Estimated by a model fitted to DFT

When Au(100)/CsAgO(110) is calculated with surrogate r2SCAN+rVV10 (remark: this method failed a lab check: work of separation), the ideal work of separation (W_sep) is 0.66 J m⁻².
We ran surrogate r2SCAN+rVV10 on I4/mcm Ta2B(001) on Im-3m Ta(110) and found that its ideal work of separation (W_sep) is 5.42 J m⁻².
We ran surrogate r2SCAN+rVV10 on CuBr(111)A/LaOF(101) and found that its ideal work of separation (W_sep) is 0.7 J m⁻².
When Sc5Ge3(0001)/AgBr(111) is calculated with surrogate r2SCAN+rVV10 (remark: this method failed a lab check: work of separation), the ideal work of separation (W_sep) is 2.05 J m⁻².
When P-3m1 Sm2O2Se(01-11) on F-43m ZnS(100) is calculated with surrogate r2SCAN+rVV10, the ideal work of separation (W_sep) is 0.67 J m⁻².
When PtAl(100)/TaS2(0001) is calculated with surrogate r2SCAN+rVV10, the ideal work of separation (W_sep) is 1.17 J m⁻².
When SiO2(100) (I-42d)/Te(10-10) is calculated with surrogate r2SCAN+rVV10, the ideal work of separation (W_sep) is 1.03 J m⁻².
We ran surrogate r2SCAN+rVV10 on RuO2(101)/TiAl(001) and found that its ideal work of separation (W_sep) is 6.68 J m⁻².
We ran surrogate r2SCAN+rVV10 on Ca(100)/MgCu2(100) and found that its ideal work of separation (W_sep) is 1.91 J m⁻².
When the Hf-terminated HfB2(0001)/Os(0001) interface is calculated with surrogate r2SCAN+rVV10 (remark: this method has passed no lab check, and failed one on pairs that react), the separation work is 5.87 J m⁻².
We ran surrogate r2SCAN+rVV10 on LaOCl(001)/PrScO3(101) and found that its ideal work of separation (W_sep) is 0.74 J m⁻².
We ran surrogate r2SCAN+rVV10 on Hf(10-10)/RbDyS2(10-14) (remark: this method failed a lab check: work of separation) and found that its ideal work of separation (W_sep) is 1.74 J m⁻².